Approximate values from a learned model (not simulated directly)

ML-r2SCAN+rVV10 run on monolayer MoSi2N4 on Pd(100) finished: Wad (unrelaxed) = 0.70 J m⁻²
ML-r2SCAN+rVV10 run on graphite–ML MoTe2 interface finished: Wad (unrelaxed) = 0.33 J m⁻²
ML-r2SCAN+rVV10 run on Cu(111)–ML WSSe (S side down) interface finished: Wad (unrelaxed) = 0.84 J m⁻²
ML-r2SCAN+rVV10 run on Pt(111)–ML MoSe2 interface finished: Wad (unrelaxed) = 1.09 J m⁻²
ML-r2SCAN+rVV10 run on Ti(0001)–ML GaS interface finished: Wad (unrelaxed) = 5.99 J m⁻²
ML-r2SCAN+rVV10 run on monolayer PtS2 on Mg(10-10) finished: Wad (unrelaxed) = 1.71 J m⁻²
ML-r2SCAN+rVV10 run on NiSi2(111)–ML PtSe2 interface finished: Wad (unrelaxed) = 0.72 J m⁻²
ML-r2SCAN+rVV10 run on Sb(0001)–ML WS2 interface finished: Wad (unrelaxed) = 0.25 J m⁻²
ML-r2SCAN+rVV10 run on Pb(111)–ML antimonene interface finished: Wad (unrelaxed) = 0.42 J m⁻²
ML-r2SCAN+rVV10 run on WSi2(110)–ML SnSe interface finished: Wad (unrelaxed) = 1.54 J m⁻²
ML-r2SCAN+rVV10 run on HfSiS–ML WSe2 interface finished: Wad (unrelaxed) = 0.30 J m⁻²
ML-r2SCAN+rVV10 run on 1T-TaS2–ML BiOCl interface finished: Wad (unrelaxed) = 0.23 J m⁻²